Rough figures, taken from calculations and perturbed at random.

At the approximate hybrid DFT (HSE06) level, the E$_m$ in the (0 0 1) plane for Co$_{\mathrm{i}}$ diffusion in Al$_2$O$_3$ (aluminum oxide) (R$\bar{3}$c, No. 167, corundum, q=+1, unpaired electrons: 2) is 3.07 eV.
With the approximate DFT (r2SCAN) functional, the activation energy of diffusion for Ru-vacancy-assisted migration of Ru-site Ag in Ru (ruthenium metal) works out to about 5.81 eV.
Question: For O-vacancy-assisted migration of O-site Cl in Ga$_2$O$_3$ (gallium(III) oxide) (C2/m, No. 12, β-phase, q=+3) (remark: The guest and the vacancy have formal charges of one sign, so they may repel, and be kept together only by the definition), what is the highest saddle-point energy for solute jumps in approximate DFT (r2SCAN)? Answer: 0.58 eV.
Approximate r2SCAN+rVV10 predicts the unrelaxed W$_{sep}$ for the Pb(100)/1L MoS$_2$ contact to be 0.1 J/m^2.
Approximate HSE06+SOC predicts the conduction-band offset (second layer minus the first layer) for the junction between Zn$_{0.8125}$Mg$_{0.1875}$S$_{0.125}$Se$_{0.875}$ and In$_x$Al$_{1-x}$P (x = 0.75), (110) orientation, at the in-plane lattice constant of GaAs (remark: this method failed a lab check: barrier for electrons) to be about 0.11 eV.
For Cu at an interstitial site in α-aluminum oxide (R$\bar{3}$c, No. 167) (remark: the host may rearrange around Cu_i(-1)), the metastable acceptor ionization energy (0/−1) at the approximate PBE0 level of theory is 7.66 eV.
If approximate DFT (r2SCAN) is used for substitutional N on the O site paired with a missing O atom in bixbyite indium(III) oxide, the resulting E(d = 4.33 Å) − E(nearest pair) for q = +1 (lowest found) is 0.42 eV.
This section concerns O-vacancy-assisted migration of O-site C in MgO (magnesia) (q=0, unpaired electrons: 2) (remark: If the spin changes on the way, to 0 unpaired electrons, the barrier in r2SCAN could be as low as 3.45 eV; If the spin changes on the way, to 0 unpaired electrons, the barrier in HSE06 could be as low as 3.22 eV), whose highest saddle-point energy for solute jumps in approximate hybrid DFT (HSE06) is 3.2 eV.
According to approximate DFT (r2SCAN), the E$_m$ in the (0 0 1) plane for Co$_{\mathrm{i}}$ diffusion in MoS$_2$ (molybdenum disulphide) (P6$_3$/mmc, No. 194, bulk 2H, q=0, unpaired electrons: 1) equals 0.44 eV.
For the E$_m$ in the (2 0 $\bar{1}$) plane (upper bound) of Br$_{\mathrm{i}}$ diffusion in Al$_2$O$_3$ (aluminum oxide) (C2/m, No. 12, θ-phase, q=-1) (remark: In r2SCAN a form with the displaced host atom further from the guest, or the host further rearranged, lies up to 0.5 eV below the lowest compact form), approximate DFT (r2SCAN) yields 3.50 eV.
Question: For Au-vacancy-assisted migration of Au-site Pd in Au (gold), what is the solute-vacancy binding energy (positive = attractive) in approximate DFT (r2SCAN)? Answer: about 0.0 eV.
For Mn in place of Al or In at the interface of In0.5Al0.5As on InP(001) (1.43×10¹⁴ per cm²), approximate hybrid DFT (HSE06) gives the energy change on moving the impurity from the interior of InP to the interior of In$_{0.5}$Al$_{0.5}$As as about -0.11 eV.
The approximate DFT (r2SCAN) data give the segregation energy from bulk AlN for Si in place of Al or Ga at the interface of AlN on GaN(0001) (2.85×10¹⁴ per cm²) as about -0.5 eV.
For the Ru(11$\bar{2}$1) GB with C_i at site 1, the mean segregation energy ΔE$_{seg}$ per point defect expected from approximate r2SCAN (VASP, on a learned potential's structure, cutoff ev: 450, mesh ang: 32, semicore: True) is about -0.26 eV.
The approximate hybrid DFT (HSE06) number for the metastable double donor level (+2/+1) below E$_c$ of substitutional Mg on the Cu site paired with substitutional Mg on the Cu site in Cu$_2$O (copper(I) oxide) (Pn$\bar{3}$m, No. 224) is 1.5 eV.
